Estimates for ideal, clean interfaces

[ML-r2SCAN+rVV10] sodium(110) on a rubidium trisulfide (010) substrate (remark: this method failed a lab check: work of separation): work of separation per unit area = 1.1 J m⁻²
[ML-r2SCAN+rVV10] P-4m2 InGaSb2(100) [zincblende (110)] on F-43m CdTe(110): work of separation per unit area = 0.92 J m⁻²
[ML-r2SCAN+rVV10] YbHg(111) on an indium fluoride (0001) substrate (remark: this method failed a lab check: work of separation): work of separation per unit area = 2.85 J m⁻²
[ML-r2SCAN+rVV10] thorium(111) on a FeAl6(001) substrate: work of separation per unit area = 2.75 J m⁻²
[ML-r2SCAN+rVV10] Y4C5(010) on a hexagonal silicon nitride (0001) substrate (remark: this method failed a lab check: work of separation): work of separation per unit area = 3.95 J m⁻²
[ML-r2SCAN+rVV10] rhodium(111) deposited on N-terminated ε-TaN-structured tantalum nitride (11−21) (remark: this method has passed no lab check, and failed one on pairs that react): interface separation energy = 3.52 J m⁻²
[ML-r2SCAN+rVV10] molybdenum(110) on a Ta5Ge3(110) substrate: work of separation per unit area = 5.15 J m⁻²
[ML-r2SCAN+rVV10] lead iodide (0001) on a strontium fluoride (111) substrate: work of separation per unit area = 0.18 J m⁻²
[ML-r2SCAN+rVV10] P6/mmm YCu5(10-10) on P42/mnm MnF2(101) (remark: this method failed a lab check: work of separation): work of separation per unit area = 1.8 J m⁻²
[ML-r2SCAN+rVV10] thorium(111) on a zirconium diboride (10-11) substrate: work of separation per unit area = 2.95 J m⁻²
[ML-r2SCAN+rVV10] Imm2 Cu2SnTe3(121) on I4/mmm Sr4As2O(101) (remark: this method failed a lab check: work of separation): work of separation per unit area = 0.97 J m⁻²
[ML-r2SCAN+rVV10] ZrW2(111) on a hexagonal molybdenum ditelluride (0001) substrate (remark: this method failed a lab check: work of separation): work of separation per unit area = 1.74 J m⁻²
[ML-r2SCAN+rVV10] diiridium phosphide (110) on a calcium sulfide (100) substrate (remark: this method failed a lab check: work of separation): work of separation per unit area = 1.05 J m⁻²
[ML-r2SCAN+rVV10] tantalum(100) on a BaMg2As2(0001) substrate (remark: this method failed a lab check: work of separation): work of separation per unit area = 1.89 J m⁻²
[ML-r2SCAN+rVV10] calcium oxide (100) on a zinc fluoride (101) substrate: work of separation per unit area = 0.81 J m⁻²
[ML-r2SCAN+rVV10] Ta4N5(001) on a Mo3Al2C(100) substrate: work of separation per unit area = 3.78 J m⁻²